Machine-learning estimates, not calculations

Ga (010)/orthorhombic perovskite-structured NaTaO3 (010) interface by surrogate r2SCAN+rVV10 (remark: this method failed a lab check: a work of adhesion's change between two substrates) → work of separation 0.5 J/m^2
cubic Al (100)/hexagonal VB2 (10-12) by surrogate r2SCAN+rVV10 → work of separation 3.2 J/m^2
tetragonal Ir3Si (001)/cubic LaMg3 (100) by surrogate r2SCAN+rVV10 → work of separation 3.9 J/m^2
orthorhombic Nb3B4 (001)/cubic YPd3 (100) by surrogate r2SCAN+rVV10 → work of separation 4 J/m^2